Estimates for ideal, clean interfaces

Ba$_3$MgNb$_2$O$_9$ (10$\bar{1}$2) (P$\bar{3}$m1) grown on GeO$_2$ (110) (P4$_2$/mnm) was studied in ML-predicted r²SCAN+rVV10, where its ideal work of separation equals 1.78 J m-2. Ti$_3$O (0001) (P$\bar{3}$1c) grown on SrMg (111) (Pm$\bar{3}$m) was studied in ML-predicted r²SCAN+rVV10, where its ideal work of separation equals 2.35 J m-2. Within ML-predicted r²SCAN+rVV10, Mg (10$\bar{1}$1) (P6$_3$/mmc) grown on Mo$_3$Ga (100) (Pm$\bar{3}$n) is found to have an ideal work of separation of 2.59 J m-2. Within ML-predicted r²SCAN+rVV10, HfRu (111) (Pm$\bar{3}$m) grown on Ba$_3$SnO (111) (Pm$\bar{3}$m) is found to have an ideal work of separation of 2.38 J m-2. Ti$_3$InN (110) (Pm$\bar{3}$m) grown on CoPt (001) (P4/mmm) was studied in ML-predicted r²SCAN+rVV10, where its ideal work of separation equals 5.08 J m-2. Zr$_2$InN (0001) (P6$_3$/mmc) grown on AuZn (100) (Pm$\bar{3}$m) was studied in ML-predicted r²SCAN+rVV10, where its ideal work of separation equals 3.47 J m-2. Within ML-predicted r²SCAN+rVV10, Zr$_3$Al$_3$C$_5$ (0001) (P6$_3$/mmc) grown on Bi$_4$Se$_3$ (0001) (R$\bar{3}$m) is found to have an ideal work of separation of 1.52 J m-2. Ti$_3$InN (110) (Pm$\bar{3}$m) grown on ScB$_{12}$ (110) (Fm$\bar{3}$m) was studied in ML-predicted r²SCAN+rVV10, where its ideal work of separation equals 5.66 J m-2. PdCoO$_2$ (01$\bar{1}$2) (R$\bar{3}$m) grown on ZnSe (110) (F$\bar{4}$3m) was studied in ML-predicted r²SCAN+rVV10 (remark: this method failed a lab check: work of separation), where its ideal work of separation equals 0.64 J m-2. MoP$_2$ (010) (Cmc2$_1$) grown on ZnO (10$\bar{1}$0) (P6$_3$mc) was studied in ML-predicted r²SCAN+rVV10 (remark: this method failed a lab check: work of separation), where its ideal work of separation equals 1.38 J m-2. Sr(001) on CoSi2(111) (fluorite structure) was studied in ML-predicted r²SCAN+rVV10 (remark: this method has passed no lab check, and failed one on pairs that react), where its ideal work of separation equals 2.04 J m-2. Within ML-predicted r²SCAN+rVV10, the Sb (0001)–LiTaO$_3$ (11$\bar{2}$0) interface (remark: this method failed a lab check: a work of adhesion's change between two substrates) is found to have an ideal work of separation of 0.34 J m-2.